Calculated results with some random noise added

monoclinic HfO2 [P21/c], hafnium–oxygen divacancy (Va_{Hf}–Va_{O})
functional: approximate HSE06
remark: the host may rearrange around v_Hf–v_O(+2); a lower state of v_Hf–v_O(+2) may be missing; the host may rearrange around v_Hf–v_O(+1)
transition level above valence band (+2/+1): 0.26 eV

CaF2 [Fm-3m], Ta migration by the interstitial mechanism, fluorite-type, charge +2, unpaired electrons: 1
functional: approximate r2SCAN
migration barrier (in all three dimensions): 3.02 eV

monoclinic Ga2O3, S–vacancy defect pair (S_{O}–Va_{O})
functional: approximate HSE06
binding energy (positive if they attract) (S_O(0) + v_O(0) → S_O–v_O(0)): 0.1 eV

2H-MoS2, Se–vacancy defect pair (Se_{S}–Va_{S})
functional: approximate HSE06
remark: Se_S–v_S(-1) has its parts in two layers
transition level below conduction band (0/-1): 1.11 eV

monoclinic ZrO2 [P21/c], Sc–Ti defect pair (Sc_{Zr}–Ti_{Zr})
functional: approximate HSE06
remark: the host may rearrange around Sc_Zr–Ti_Zr(+1)
binding energy (positive if they attract) (Sc_Zr(0) + Ti_Zr(+1) → Sc_Zr–Ti_Zr(+1)): 0.34 eV

α-Al2O3 [R-3c], Ca on Al's site next to F on O's site
functional: approximate HSE06
binding energy (positive if they attract) (Ca_Al(+1) + F_O(+1) → Ca_Al–F_O(+2)): 0.46 eV

TiO2 [I41/amd], Pd interstitial migration, anatase, doubly positive
functional: approximate r2SCAN
migration barrier (in all three dimensions): 1.44 eV

GaP, N–vacancy defect pair (N_{P}–Va_{P})
functional: approximate HSE06
remark: N_P–v_P(-3) can rearrange into a lower defect; N_P–v_P can rearrange into a lower defect
transition level above valence band (-1/-3): 2.54 eV

rutile SnO2 [P42/mnm], N on O's site next to N on O's site
functional: approximate HSE06
binding energy (positive if they attract) (N_O(0) + N_O(+3) → N_O–N_O(+3)): 3.75 eV

3C-SiC [F-43m], B on C's site next to a vacancy of Si
functional: approximate HSE06
remark: B_C–v_Si(-1) can rearrange into a lower defect; v_Si can rearrange into a lower defect
binding energy (positive if they attract) (B_C(-1) + v_Si(0) → B_C–v_Si(-1)): 1.54 eV

ZrHfO4 [Pc], C–Sr defect pair (C_{O}–Sr_{Hf}), long-range-ordered alloy
functional: approximate HSE06
transition level above valence band (-2/-3): 4.05 eV

h-BN [P63/mmc], Al–Si defect pair (Al_{B}–Si_{B})
functional: approximate HSE06
transition level above valence band (0/-1): 3.39 eV

rhombohedral perovskite AlLaO3, vacancy–H defect pair (Va_{O}–H_{i})
functional: approximate HSE06
remark: the atom fills the vacancy
binding energy (positive if they attract) (between neutral defects): 4.05 eV

HfSiO4 [I41/amd], F–F defect pair (F_{O}–F_{O})
functional: approximate HSE06
remark: the host may rearrange around F_O–F_O(-2); some electrons of F_O–F_O(-4) may be the host's own
transition level above valence band (-2/-4): 7.22 eV

α-quartz SiO2 [P3221], As on Si's site next to C on O's site
functional: approximate HSE06
remark: As_Si–C_O can rearrange into a lower defect
binding energy (positive if they attract) (As_Si(0) + C_O(0) → As_Si–C_O(0)): 3.23 eV

GaN, As–Mg defect pair (As_{N}–Mg_{Ga})
functional: approximate HSE06
remark: As_N–Mg_Ga can rearrange into a lower defect
binding energy (positive if they attract) (As_N(+1) + Mg_Ga(-1) → As_N–Mg_Ga(0)): 0.93 eV